P-6m2 WC(10-10)/C2/c VS4(11-1) | ML-r2SCAN+rVV10 (remark: this method failed a lab check) | work of separation 1.22 J/m²
I4/mcm V5Si3(110)/Fdd2 TiP2S6(100) | ML-r2SCAN+rVV10 (remark: this method failed a lab check) | work of separation 2.74 J/m²
Cmcm NiB(110) on Pm-3m SrTiO3(100), fit 3 | ML-r2SCAN+rVV10 (remark: this method failed a lab check) | work of separation 1.64 J/m²
Cmcm ScGe2(010)/P4/nmm Ba2OTe(001) | ML-r2SCAN+rVV10 (remark: this method failed a lab check) | work of separation 0.67 J/m²